Neural-network predictions for materials that may not exist:

Within ML-r2SCAN with HSE06 band edges, chromium incorporated on the indium sublattice (CrIn) in RuIn3 (P42/mnm) (at the allowed chemical potentials that minimize its formation energy) (remark: further charges may be stable) is found to have a formation energy with Fermi level in mid gap of 1.42 eV.
Within an ML model of the study of adsorption in HSE06+D4 (starting from r2SCAN's structures), the (0001) face of InCu4S8 (R-3m) is found to have an adsorption energy of CO by HSE06+D4 of -0.50 eV.
Zn-W-Ga-O glass (cation ratio Zn:W:Ga = 49:37:14) was studied in ML-r2SCAN+rVV10 (remark: a learned potential made the glass), where its Young's modulus equals 55 GPa.
Cu as a dilute alloying solute in gold was studied in ML-r2SCAN, where its heat of solution from its element equals 0.02 eV.
a Ni2P contact to O-terminated diamond(100) was studied in ML-r2SCAN with HSE06 band edges (remark: this method failed a lab check), where its electron barrier equals 3.01 eV.
Within ML-r2SCAN, the (10-12) surface of BAsO4 (P3121) (from the bulk band edges) is found to have an ionization potential of 10.08 eV.
BePo8Te4 (I-42m) was studied in ML-r2SCAN+rVV10, where its predicted band gap equals 0.00 eV.
Na4NiWS3O3 (P-1) was studied in ML-r2SCAN+rVV10, where its shear modulus equals 18.9 GPa.
Within ML-HSE06 with spin–orbit coupling, the Hg0.3125Zn0.6875S0.375Te0.625/InP heterojunction (substrate: Zn0.25Cd0.75Se(001)) (remark: this method failed a lab check) is found to have a hole barrier from the first layer into the second of 0.28 eV.
amorphous La66Zr27Nb7 oxide was studied in ML-r2SCAN with HSE06's shift (remark: a learned potential made the glass; this method failed a lab check), where its predicted Tauc gap equals 4.82 eV.
ScZrSi (P4/nmm) was studied in ML-r2SCAN, where its plasma frequency equals 2.99 eV.
Within ML-r2SCAN+rVV10 with HSE06 band edges, the AlGaAs2(100) [zincblende (110)]/Ag2ZnSnS4(001) heterointerface, lattice match 2 is found to have a valence offset (film less substrate) of -0.05 eV.
Within ML-HSE06, Br on O's site in Bi3O4Br (Cmcm) (remark: further charges may be stable) is found to have a transition level above valence band (0/-1) of 3.08 eV.
(Ti0.69Hf0.31)O2 glass was studied in ML-r2SCAN with HSE06's shift (remark: a learned potential made the glass; this method failed a lab check), where its predicted Tauc gap equals 4.11 eV.
A neutral Pt vacancy in IrPt2Al3 (P-3m1) (Pt-rich) was studied in ML-r2SCAN, where its defect formation energy equals 0.47 eV.
Within ML-HSE06 with spin–orbit coupling, the Ge0.1875Si0.8125/Si heterojunction (substrate: In0.25Al0.125Ga0.625As(110)) (remark: this method failed a lab check) is found to have a hole barrier from the first layer into the second of 0.11 eV.